Surrogate-model predictions

estimated r2SCAN+rVV10 run on trigonal MgO2H2(0001) deposited on rhombohedral Ba2PCl(01-12) finished: work of separation = 0.45 J/m^2
estimated r2SCAN+rVV10 run on bcc Ta(100) deposited on orthorhombic Ca3AsN(100) (remark: this method failed a lab check: work of separation) finished: work of separation = 1.63 J/m^2
estimated r2SCAN+rVV10 run on hexagonal Hf(10-10) deposited on fcc Rh(100) finished: work of separation = 6.11 J/m^2
estimated r2SCAN+rVV10 run on I4/mcm SrS2(112) on I-4 InPS4(100) finished: work of separation = 0.43 J/m^2
estimated r2SCAN+rVV10 run on Al(111) deposited on rock salt-structured ZrC(110) (remark: this method has passed no lab check, and failed one on pairs that react) finished: work of separation = 3.78 J/m^2
estimated r2SCAN+rVV10 run on Mg(0001) deposited on rock salt-structured HfC(001) (remark: this method has passed no lab check, and failed one on pairs that react) finished: work of separation = 1.53 J/m^2
estimated r2SCAN+rVV10 run on Pm-3m MgAg(111) on Fm-3m NaBr(110) (remark: this method failed a lab check: work of separation) finished: work of separation = 0.45 J/m^2
estimated r2SCAN+rVV10 run on hexagonal Ti5Si3(10-10) deposited on bcc Na(100) finished: work of separation = 1.2 J/m^2
estimated r2SCAN+rVV10 run on Fd-3m ZrW2(110) on R-3c GaF3(01-12) (remark: this method failed a lab check: work of separation) finished: work of separation = 2.02 J/m^2
estimated r2SCAN+rVV10 run on α-CdP2(100) deposited on orthorhombic AlInN2(010) [wurtzite (10-10)] finished: work of separation = 1.67 J/m^2
estimated r2SCAN+rVV10 run on cubic LaH2(110) deposited on hexagonal Hf5Ge3(10-10) finished: work of separation = 1.96 J/m^2
estimated r2SCAN+rVV10 run on monoclinic TaAs2(10-1) deposited on fcc Ag(100) finished: work of separation = 1.55 J/m^2
estimated r2SCAN+rVV10 run on L21 Co2FeAl(100) deposited on fcc Ag(100) finished: work of separation = 3.39 J/m^2
estimated r2SCAN+rVV10 run on P-AuBr(001) deposited on cubic InSb(100) finished: work of separation = 0.26 J/m^2
estimated r2SCAN+rVV10 run on rocksaline MgMoN2(10-10) deposited on rhombohedral LiRhO2(0001) finished: work of separation = 1.29 J/m^2
estimated r2SCAN+rVV10 run on Fm-3m NiSi2(111) on R3m MoS2(0001) (remark: this method failed a lab check: work of separation) finished: work of separation = 0.37 J/m^2
estimated r2SCAN+rVV10 run on orthorhombic CaAg(010) deposited on orthorhombic BaCu2Se2(001) (remark: this method failed a lab check: work of separation) finished: work of separation = 1.87 J/m^2
estimated r2SCAN+rVV10 run on cubic ZrRh3(110) deposited on CrB-type TaB(010) finished: work of separation = 5.59 J/m^2
estimated r2SCAN+rVV10 run on L12 CuAu3(100) deposited on cubic LaRu2(100) finished: work of separation = 3.21 J/m^2
estimated r2SCAN+rVV10 run on cubic LaN(100) deposited on rhombohedral MgTiO3(01-12) finished: work of separation = 2.63 J/m^2
estimated r2SCAN+rVV10 run on orthorhombic FeSe2(010) deposited on perovskite KMgH3(110) finished: work of separation = 0.92 J/m^2
estimated r2SCAN+rVV10 run on cubic SrPd2(110) deposited on cubic ScPt3(110) finished: work of separation = 3.65 J/m^2
estimated r2SCAN+rVV10 run on Pa-3 CuS2(100) on F-43m InP(100) (remark: this method failed a lab check: work of separation) finished: work of separation = 1.65 J/m^2
estimated r2SCAN+rVV10 run on Im-3m W(110) on R-3m RbDyO2(10-14) (remark: this method failed a lab check: work of separation) finished: work of separation = 1.33 J/m^2